crystal & functional & remark & Young's modulus (Y) [GPa] \\
\hline
amorphous Cu40La35Si25 oxide & ML-r2SCAN+rVV10 & a learned potential made the glass & 76 \\
amorphous 50.4Al$_2$O$_3$–25.6HfO$_2$–24.1TiO$_2$ (mol%) & ML-r2SCAN+rVV10 & a learned potential made the glass & 155 \\
amorphous Sn$_{37}$Si$_{14}$Se$_{38}$Te$_{11}$ & ML-r2SCAN+rVV10 & a learned potential made the glass & 23.7 \\
amorphous La$_{0.55}$Hf$_{0.45}$O$_{1.409}$N$_{0.211}$ & ML-r2SCAN+rVV10 & a learned potential made the glass & 99 \\
amorphous P$_{30}$Sb$_{38}$Te$_{32}$ & ML-r2SCAN+rVV10 & a learned potential made the glass & 27.0 \\
amorphous Ge$_{44}$Te$_{36}$Se$_{20}$ & ML-r2SCAN+rVV10 & a learned potential made the glass & 25.8 \\
amorphous C$_{76}$Si$_{24}$ (2.770 g/cm3) & ML-r2SCAN+rVV10 & a learned potential made the glass & 296 \\
amorphous 47TiO$_2$–20.5Ta$_2$O$_5$–32.5ZrO$_2$ (mol%) & ML-r2SCAN+rVV10 & a learned potential made the glass & 113 \\
amorphous Ni85H15 at 2.665 g/cm³ & ML-r2SCAN+rVV10 & a learned potential made the glass & 195 \\
amorphous Si38N29H20C13 at 2.280 g/cm³ & ML-r2SCAN+rVV10 & a learned potential made the glass & 144 \\
amorphous 90HfO$_2$–10TeO$_2$ (mol%) & ML-r2SCAN+rVV10 & a learned potential made the glass & 135 \\
amorphous La57Si43 oxide & ML-r2SCAN+rVV10 & a learned potential made the glass & 77 \\
amorphous Al93La7 oxynitride with 11% N & ML-r2SCAN+rVV10 & a learned potential made the glass & 154 \\
amorphous Ge$_{46}$Se$_{38}$S$_{16}$ & ML-r2SCAN+rVV10 & a learned potential made the glass & 28.1 \\
amorphous 66.7ZrO$_2$–27.3Ta$_2$O$_5$–6La$_2$O$_3$ (mol%) & ML-r2SCAN+rVV10 & a learned potential made the glass & 113 \\
amorphous Si63Ta29Ba8 oxynitride with 30% N & ML-r2SCAN+rVV10 & a learned potential made the glass & 98 \\